* Ni(100)/1L-PtTe2 contact: ML-r2SCAN+rVV10 with HSE06 band edges (remark: this method failed a lab check) Ec − EF at the interface 0.99 eV
* WSi2(110)/1L-α-In2Se3 (octahedral In down) contact: ML-r2SCAN+rVV10 with HSE06 band edges (remark: this method failed a lab check) Ec − EF at the interface -0.48 eV
* monolayer PdS2 on CuZn(110): ML-r2SCAN+rVV10 with HSE06 band edges (remark: this method failed a lab check) Ec − EF at the interface 0.60 eV
* Al(111)/1L-MoSi2N4 contact: ML-r2SCAN+rVV10 with HSE06 band edges (remark: this method failed a lab check) Ec − EF at the interface 0.24 eV